# Predictions of a model fitted to DFT for materials that may not exist

With ML-r2SCAN with HSE06 band edges, we obtain for the point defect H_i in platinum diarsenide (space group Pa-3, no. 205) (at the chemical potential limit most favorable to the defect) (remark: further charges may be stable) a formation energy with Fermi level at valence band top (charge +1) of 1.6 eV.
Calculations on the point defect Ni_W in tungsten disulfide (space group P63/mmc, no. 194) (at the chemical potential limit most favorable to the defect) with ML-r2SCAN+rVV10 with HSE06 band edges (remark: further charges may be stable) yield a formation energy with Fermi level at valence band top (charge +1) of 3.2 eV.
With ML-r2SCAN with HSE06 band edges, we obtain for the point defect Vac_F in ZnAsF7 (space group Pa-3, no. 205) (at the chemical potential limit most favorable to the defect) (remark: further charges may be stable) a formation energy with Fermi level at valence band top (charge +1) of -2.6 eV.
Calculations on the point defect F_O in calcium titanate (space group C2/c, no. 15) (at the chemical potential limit most favorable to the defect) with ML-r2SCAN with HSE06 band edges (remark: further charges may be stable) yield a formation energy with Fermi level at valence band top (charge +1) of -3.5 eV.